At the ML-r2SCAN level, Hf4ZnIn in P4/mcc, no. 124 shows a solar absorptance of an opaque sample of 44.4 %. According to ML-r2SCAN, Hf3NbRu4 in Pmmm, no. 47 has a solar absorptance of an opaque sample of 44.6 %. According to ML-r²SCAN+rVV10, YNi2Te3 in P21/m has a solar absorptance of an opaque sample of 55.8 %. At the ML-r2SCAN level, CaRh2Sb2 in P4/nmm shows a solar absorptance of an opaque sample of 42.1 %. According to ML-r2SCAN, Sc3Rh4Al in P4/nmm, no. 129 has a solar absorptance of an opaque sample of 42.3 %. According to ML-r2SCAN, ZrRhAlAu in I-4m2, no. 119 has a solar absorptance of an opaque sample of 46.3 %. According to ML-r2SCAN, LuSc6Si4Se17 in C2/m, no. 12 has a solar absorptance of an opaque sample of 76.1 %. At the ML-r2SCAN level, LiZr3Se6 in R-3, no. 148 shows a solar absorptance of an opaque sample of 67.9 %. According to ML-r2SCAN, Ta5Ru6Ga in Immm has a solar absorptance of an opaque sample of 43.5 %. At the ML-r2SCAN level, CaSrAgAu in F-43m, no. 216 shows a solar absorptance of an opaque sample of 35.1 %. According to ML-r2SCAN, Y2Ag4Ga3 in Fmmm, no. 69 has a solar absorptance of an opaque sample of 36.2 %. According to ML-r2SCAN, Y15Zr2SnGe12C3 in I4/m, no. 87 has a solar absorptance of an opaque sample of 52.1 %. According to ML-r2SCAN, Zr2CrZnC in P4/mmm, no. 123 has a solar absorptance of an opaque sample of 48.5 %. According to ML-r2SCAN, TiPdAgCu in F-43m, no. 216 has a solar absorptance of an opaque sample of 43.3 %. At the ML-r2SCAN level, Y4AgSn3 in P4/mmm, no. 123 shows a solar absorptance of an opaque sample of 46.0 %. At the ML-r2SCAN level, BaLaSi4Sn4 in Cmcm, no. 63 shows a solar absorptance of an opaque sample of 38.2 %. According to ML-r2SCAN, MgTi10SnRu12 in P4/nmm, no. 129 has a solar absorptance of an opaque sample of 43.7 %. According to ML-r2SCAN, ScPd2Zn in Pnma, no. 62 has a solar absorptance of an opaque sample of 42.5 %. At the ML-r2SCAN level, MgPd2Al in Fm-3m, no. 225 shows a solar absorptance of an opaque sample of 22.0 %. According to ML-r2SCAN, Ca3PtGa3Ge2 in Immm, no. 71 has a solar absorptance of an opaque sample of 48.1 %. According to ML-r2SCAN, MnCoVGa in F-43m, no. 216 has a solar absorptance of an opaque sample of 43.9 %. At the ML-r2SCAN level, VIn in Pm-3m, no. 221 shows a solar absorptance of an opaque sample of 49.8 %. At the ML-r2SCAN level, SrCu2Ag in R3m, no. 160 shows a solar absorptance of an opaque sample of 32.0 %. At the ML-r2SCAN level, Sc2AuIn4Ge3 in P-4m2, no. 115 shows a solar absorptance of an opaque sample of 31.4 %. At the ML-r2SCAN level, Y3Sc2Ag3 in Immm, no. 71 shows a solar absorptance of an opaque sample of 41.4 %. At the ML-r2SCAN level, ZnNi3RhAu4 in C2/m, no. 12 shows a solar absorptance of an opaque sample of 33.2 %. At the ML-r2SCAN level, Y3RuPd3Si2 in P-62m, no. 189 shows a solar absorptance of an opaque sample of 46.6 %. At the ML-r2SCAN level, Ti4InC2S in P-6m2, no. 187 shows a solar absorptance of an opaque sample of 47.4 %. At the ML-r2SCAN level, La2AsSb in P4/mmm, no. 123 shows a solar absorptance of an opaque sample of 63.1 %. At the ML-r2SCAN level, Ge5InGa8 in I-4, no. 82 shows a solar absorptance of an opaque sample of 35.9 %. At the ML-r2SCAN level, MgPtBi in P4/nmm, no. 129 shows a solar absorptance of an opaque sample of 43.2 %. At the ML-r2SCAN level, Co4Al in I4/m shows a solar absorptance of an opaque sample of 31.7 %.